ML-r2SCAN with HSE06 band edges gives a S atom occupying a F lattice site in krieselite (Al2GeO4F2) (remark: further charges may be stable) a trap level E_t − E_v (0/1−) of 3.88 eV.
ML-HSE06 predicts that interstitial Sb in hexagonal aluminum antimonide [P63mc, No. 186] (remark: further charges may be stable) has a trap level E_t − E_v (0/1−) of 0.80 eV.
ML-DD-RSH-CAM predicts that a Ti atom occupying an Ag lattice site in rhombohedral Ag2Zr3OF12 [R-3m, No. 166] (remark: further charges may be stable) has a trap level E_t − E_v (0/1−) of 6.52 eV.
ML-HSE06 predicts that a Nb atom occupying a Si lattice site in orthorhombic barium orthosilicate [Pnma, No. 62] (remark: further charges may be stable) has a trap level E_t − E_v (0/1−) of 5.34 eV.
ML-HSE06 predicts that a Ni atom occupying an In lattice site in monoclinic AgInTeS [Cc, No. 9] (remark: further charges may be stable) has a trap level E_t − E_v (0/1−) of 0.17 eV.
ML-r2SCAN with HSE06 band edges predicts that S vacancy in K4HgSO6 [Cmcm] (remark: further charges may be stable) has a trap level E_t − E_v (0/1−) of 2.17 eV.
ML-HSE06 gives a Ho atom occupying a Mo lattice site in hexagonal molybdenum disulfide [P63/mmc, No. 194] (remark: further charges may be stable; 4f levels left out) a trap level E_t − E_v (0/1−) of 0.19 eV.
ML-HSE06 predicts that the H interstitial in orthorhombic Li2MgF4 [Pbam, No. 55] (remark: further charges may be stable) has a trap level E_t − E_v (0/1−) of 7.11 eV.
ML-HSE06 predicts that In on As's site in In3AsS2 [Pmma] (remark: further charges may be stable) has a trap level E_t − E_v (0/1−) of 0.77 eV.
ML-HSE06 predicts that a N atom occupying an As lattice site in monoclinic EuGa2As2 [P2/m, No. 10] (remark: further charges may be stable) has a trap level E_t − E_v (0/1−) of 0.52 eV.
ML-DD-RSH-CAM gives a P atom occupying a S lattice site in orthorhombic zirconium trisulfide [Cmcm, No. 63] (remark: further charges may be stable) a trap level E_t − E_v (0/1−) of 1.37 eV.
ML-r2SCAN with HSE06 band edges gives a N atom occupying a S lattice site in monoclinic NdCuS2 [P21/c, No. 14] (remark: further charges may be stable; 4f levels left out) a trap level E_t − E_v (0/1−) of 0.14 eV.
ML-DD-RSH-CAM predicts that Li on Ca's site in CaSeO3 [P21/m] (remark: further charges may be stable) has a trap level E_t − E_v (0/1−) of 1.48 eV.
ML-HSE06 gives a Cl atom occupying a S lattice site in cubic AgGaCr4S8 [F-43m, No. 216] (remark: further charges may be stable) a trap level E_t − E_v (0/1−) of 1.81 eV.
ML-HSE06 predicts that an O atom occupying an As lattice site in cubic ordered GaAs0.25P0.75 [P-43m, No. 215] (remark: further charges may be stable) has a trap level E_t − E_v (0/1−) of 1.37 eV.
ML-HSE06 predicts that a N atom occupying a Se lattice site in enargite-type copper selenophosphate (remark: further charges may be stable) has a trap level E_t − E_v (0/1−) of 0.04 eV.